Task: estimate the ML-r²SCAN result for a manganese(III) oxide(001) slab in I4/mmm.
Answer: COOH adsorption energy (r2SCAN) -0.35 eV

Task: estimate the ML-RPBE result for a Co₂FePt(110) slab in Fm-3m.
Answer: DFT-RPBE adsorption energy E_ads of H -0.40 eV

Task: estimate the ML-r²SCAN result for an actinium phosphide(100) slab in Fm-3m.
Answer: r²SCAN ΔE_ads(Cl) -1.11 eV

Q: What does ML-RPBE give for a KLiCdS₂(0001) slab in P3m1?
A: The DFT-RPBE adsorption energy E_ads of O is 1.97 eV.